Estimates, from a fitted model

Zr<sub>2</sub>Zn<sub>3</sub> | ML-estimated formation enthalpy | -0.46 eV/atom
Slide 4: Cu<sub>2</sub>Si<sub>7</sub>Te<sub>16</sub> (No. 117) at a glance
ML-estimated formation enthalpy: -0.16 eV per atom